Predictions of a model fitted to DFT for real and hypothetical materials (not calculations)

At the ML-r²SCAN level, monoclinic SmSbS₄ (P2₁/c) (remark: without LO-TO splitting) shows a highest-frequency Γ mode without LO–TO splitting of 397 cm-1.